According to ML-r²SCAN+rVV10, NiAl(110) on Ta-ended TaN(0001) (tungsten carbide structure) (remark: this method failed a lab check) has an interfacial cleavage energy of 4.7 J/m2.

According to ML-r²SCAN+rVV10, the Sr (111)/Ti-terminated PbTiO3 (100) interface (remark: this method failed a lab check) has an interfacial cleavage energy of 1.9 J/m2.

At the ML-r²SCAN+rVV10 level, the Au (111)/Y2Si2O7 (111) interface (remark: this method failed a lab check) shows an interfacial cleavage energy of 0.6 J/m2.

At the ML-r²SCAN+rVV10 level, Cr(110) on OsO2(110) (rutile structure) (remark: this method failed a lab check) shows an interfacial cleavage energy of 3.9 J/m2.

At the ML-r²SCAN+rVV10 level, the Ni (111)/ZrN (001) interface (remark: this method failed a lab check) shows an interfacial cleavage energy of 3.2 J/m2.

At the ML-r²SCAN+rVV10 level, the CuZn (110)/Pt-terminated PtCoO2 (0001) interface (remark: this method failed a lab check) shows an interfacial cleavage energy of 5.0 J/m2.

According to ML-r²SCAN+rVV10, Sn(100) on BiOCl(001) (matlockite structure) (remark: this method failed a lab check) has an interfacial cleavage energy of 0.3 J/m2.

According to ML-r²SCAN+rVV10, Tl(0001) on Si-ended V3Si(111) (A15 structure) (remark: this method failed a lab check) has an interfacial cleavage energy of 1.7 J/m2.

According to ML-r²SCAN+rVV10, W(110) on IrO2(101) (rutile structure) (remark: this method failed a lab check) has an interfacial cleavage energy of 4.7 J/m2.

At the ML-r²SCAN+rVV10 level, the Cu (111)/B-terminated AlB2 (0001) interface (remark: this method failed a lab check) shows an interfacial cleavage energy of 3.3 J/m2.

At the ML-r²SCAN+rVV10 level, the Rh (111)/B-terminated AlB2 (0001) interface (remark: this method failed a lab check) shows an interfacial cleavage energy of 4.6 J/m2.

At the ML-r²SCAN+rVV10 level, the Sn (100)/SrO (001) interface (remark: this method failed a lab check) shows an interfacial cleavage energy of 0.7 J/m2.

According to ML-r²SCAN+rVV10, the Pd (111)/TaC (001) interface (remark: this method failed a lab check) has an interfacial cleavage energy of 3.3 J/m2.

According to ML-r²SCAN+rVV10, the Cu (001)/MoB2 (10−14) interface (remark: this method failed a lab check) has an interfacial cleavage energy of 3.3 J/m2.

At the ML-r²SCAN+rVV10 level, the Tl (0001)/SrF2 (111) interface (remark: this method failed a lab check) shows an interfacial cleavage energy of 0.3 J/m2.

At the ML-r²SCAN+rVV10 level, Ca(001) on MgAl2O4(001) (spinel structure) (remark: this method failed a lab check) shows an interfacial cleavage energy of 0.6 J/m2.